Predictions of a model fitted to DFT for real and hypothetical materials:

[ML-HSE06+D3] hafnium magnesium sulfide HfMgS3 [No. 11], neutral sulfur vacancy, S-rich: formation energy = 3.87 eV
[ML-r2SCAN with hybrid band edges] amorphous AlHfO3 on monolayer MoS2 (remark: a learned potential made the glass; this method failed a lab check): conduction band offset (AlHfO3 relative to MoS2) = 2.44 eV